Output of a DFT surrogate for possibly hypothetical materials (not calculations):

[ML-r²SCAN] Ga₄RhSc₅(114) slab [P4/mmm, #123]: surface energy per unit area = 1.43 J/m²
[ML-r²SCAN+rVV10] Ba6P3ICl2 [C2/m]: formation energy = -1.89 eV per atom
[ML-DD-RSH-CAM] MgCdO2 [Cm], Li on Mg's site (remark: further charges may be stable): (-1/0) CTL above the VBM = 1.84 eV
[ML-r²SCAN] Ti₂Zr₉Mg₄Na₃C₈N₁₄ [P2₁/c, #14]: predicted band gap = 0.00 eV